# Estimates from a network trained on simulations for materials that may not exist (not first-principles results)

Task: estimate the ML-r2SCAN meta-GGA result for amorphous Ni29Co37P22Al12 (remark: a learned potential made the glass).
Answer: energy of formation from the elements -0.3 eV atom⁻¹

Q: What does ML-r²SCAN+rVV10 give for amorphous aluminum boron yttrium oxynitride (Al₀.₆₄B₀.₃Y₀.₀₆O₀.₉₁₃N₀.₃₉₁) (remark: a learned potential made the glass)?
A: The energy of formation from the elements is -2.5 eV atom⁻¹.

Q: What does ML-r²SCAN+rVV10 give for amorphous Sc36H37Al27 at 1.903 g/cm³ (remark: a learned potential made the glass)?
A: The energy of formation from the elements is -0.5 eV atom⁻¹.

Q: What does ML-r²SCAN+rVV10 give for amorphous Ge40Ag23La23Ga14 oxide (remark: a learned potential made the glass)?
A: The energy of formation from the elements is -2.1 eV atom⁻¹.

Task: estimate the ML-r2SCAN meta-GGA result for amorphous Fe₀.₈B₀.₁₁Cu₀.₀₉ alloy (remark: a learned potential made the glass).
Answer: energy of formation from the elements 0.1 eV atom⁻¹

Q: What does ML-r²SCAN+rVV10 give for amorphous B54Al28Mg13Si5 oxynitride with 42% N (remark: a learned potential made the glass)?
A: The energy of formation from the elements is -2.0 eV atom⁻¹.

Q: What does ML-r²SCAN+rVV10 give for a-Se₀.₃₆Te₀.₃₁Ge₀.₂₂Sn₀.₁₁ (remark: a learned potential made the glass)?
A: The energy of formation from the elements is -0.1 eV atom⁻¹.

Q: What does ML-r²SCAN+rVV10 give for amorphous Si40Hf36La24 oxide (remark: a learned potential made the glass)?
A: The energy of formation from the elements is -3.4 eV atom⁻¹.